# ML estimates for real and hypothetical materials (not calculations)

ML-r2SCAN+U predicts that triclinic LiCa3MgFeSi4O14 in P1, triclinic has an estimated band gap of 3.22 eV. ML-r2SCAN predicts that monoclinic Y4GaSeS2 in Pc, monoclinic has an estimated band gap of 0.00 eV. ML-r2SCAN+rVV10 gives CsAgB3Cl11 in C2/m an estimated band gap of 4.67 eV. ML-r2SCAN gives Ni6Zn5Al in P2/m an estimated band gap of 0.00 eV. ML-r2SCAN predicts that monoclinic LiGd2Fe2P3 in C2/c, monoclinic has an estimated band gap of 0.00 eV. ML-MS2 predicts that orthorhombic Mg2Zn10SiBi2As in Cmm2, orthorhombic has an estimated band gap of 0.00 eV. ML-r2SCAN gives tetragonal LaZn2AuGe in I4mm, tetragonal an estimated band gap of 0.00 eV. ML-rev-vdW-DF2 predicts that orthorhombic Na2AcTcN4 in Pmn21, orthorhombic has an estimated band gap of 1.85 eV. ML-r2SCAN predicts that Mg3Co7B2 in R-3m has an estimated band gap of 0.00 eV. ML-r2SCAN gives monoclinic Sr3BiSnS4 in C2/m, monoclinic an estimated band gap of 0.00 eV. ML-PBEsol gives cubic Fe6Si2Ni in Pm-3m, cubic an estimated band gap of 0.00 eV. ML-r2SCAN gives Ti8ON3 in Immm an estimated band gap of 0.00 eV.